SbAs3Se9 (space group Cc) by ML-r2SCAN + SOC -> conduction band spin-splitting energy 23.4 meV
LaMoBO6 (space group P42/mbc) by ML-r2SCAN + SOC -> conduction band spin-splitting energy 0.0 meV
copper(II) chloride (space group P42/nmc) by ML-r2SCAN + SOC -> conduction band spin-splitting energy 0.0 meV
Cs2VAs2 (space group Ibam) by ML-r2SCAN + SOC -> conduction band spin-splitting energy 0.0 meV
BaAgSF (space group P4/nmm) by ML-r2SCAN + SOC -> conduction band spin-splitting energy 0.0 meV
KTlCO3 (space group C2/c) by ML-r2SCAN + SOC -> conduction band spin-splitting energy 0.0 meV
Cs6AlAuI4Br4 (space group Pnma) by ML-r2SCAN + SOC -> conduction band spin-splitting energy 0.0 meV
potassium trihydrogen selenite (space group Pbcn) by ML-r2SCAN + SOC -> conduction band spin-splitting energy 0.0 meV
Rb12La3Sn4Bi9O32 (space group C2/c) by ML-r2SCAN + SOC -> conduction band spin-splitting energy 0.0 meV
ZrSnW2N6 (space group P21/c) by ML-r2SCAN + SOC -> conduction band spin-splitting energy 0.0 meV
Mn15H18N2O3 (space group P-1) by ML-r2SCAN + SOC -> conduction band spin-splitting energy 0.0 meV
Sr2Sc2Nb2WO13 (space group P1) by ML-r2SCAN + SOC -> conduction band spin-splitting energy 4.4 meV